CrV3Te8 (P63cm) / ML-r2SCAN+rVV10 / spin polarization ratio at the Fermi energy (absolute value): 26.5 %
BaF₂ (Fm3̄m), sulfur on the fluorine site, at the chemical potential limit most favorable to the defect / ML-r2SCAN with HSE06 band edges (remark: further charges may be stable) / formation energy in the -1 charge state with the Fermi level at the valence band maximum: 7.64 eV